{"formula": "FrH2AsO4", "sg": "Fdd2", "xc": "ML-DFT (r2SCAN)", "electron density of states mass [m_e]": 0.46}
{"formula": "HoGaCu2Sr2O7", "sg": "Ima2", "xc": "ML-DFT (r2SCAN)", "electron density of states mass [m_e]": 2.14}
{"formula": "Cs2Li2US4", "sg": "C2/m", "xc": "ML-r²SCAN+rVV10", "electron density of states mass [m_e]": 7.6}
{"formula": "C14H10IP", "sg": "Cc", "xc": "ML-r²SCAN+rVV10", "electron density of states mass [m_e]": 5.9}
{"formula": "AuRbCsCl3", "sg": "P6_3/mmc", "xc": "ML-DFT (r2SCAN)", "electron density of states mass [m_e]": 0.65}
{"formula": "Ta2Ru2SbAs", "sg": "Pm", "xc": "ML-DFT (r2SCAN)", "electron density of states mass [m_e]": 0.47}
{"formula": "V24Al7ScO72", "sg": "P-1", "xc": "ML-DFT (r2SCAN)", "electron density of states mass [m_e]": 10.4}
{"formula": "AgCuCs4P2", "sg": "C2/m", "xc": "ML-r²SCAN+rVV10", "electron density of states mass [m_e]": 0.55}
{"formula": "C12H8BrF3N2O3", "sg": "P-1", "xc": "ML-r²SCAN+rVV10", "electron density of states mass [m_e]": 7.8}
{"formula": "HgIn2I6", "sg": "P-31m", "xc": "ML-r²SCAN+rVV10", "electron density of states mass [m_e]": 0.86}
{"formula": "CrMnCoF7", "sg": "I4/m", "xc": "ML-r²SCAN+U", "electron density of states mass [m_e]": 10.1}
{"formula": "Co2NiCaO6", "sg": "Cm", "xc": "ML-DFT (r2SCAN)", "electron density of states mass [m_e]": 6.6}
{"formula": "CdZn3HS3Cl7", "sg": "C2", "xc": "ML-r²SCAN+rVV10", "electron density of states mass [m_e]": 2.9}
{"formula": "C4H10I4NbS2", "sg": "P2_1", "xc": "ML-r²SCAN+rVV10", "electron density of states mass [m_e]": 9.0}
{"formula": "Sr16PdTi7O32", "sg": "P4/mmm", "xc": "ML-DFT (r2SCAN)", "electron density of states mass [m_e]": 2.15}
{"formula": "Ca3Sb4O13", "sg": "R-3", "xc": "ML-DFT (r2SCAN)", "electron density of states mass [m_e]": 0.41}